formula  symmetry  functional  predicted band gap [eV]
TaSbSe4  Pmn21  ML-HSE06  0.15
SrCuScSe2S  #63  ML-HSE06  1.61
Na4Li8Bi3Sb  #221  ML-HSE06  1.03
Mn5Cr4NiPbS16  #12  ML-HSE06  0.15
KNa2VCl5  #9  ML-HSE06  4.04
La2(SO4)3  #15  ML-HSE06  7.34
CaMgSi3O8  #2  ML-HSE06  6.65
GaNbO3  #15  ML-HSE06  1.45
Mg2CrO5  #12  ML-DD-r²SCANH with spin-orbit coupling  4.57
BeSrPBr  #166  ML-HSE06  2.23
MgZrMo3O12  #33  ML-HSE06  4.96
Sr2LuNbO6  #107  ML-HSE06  4.43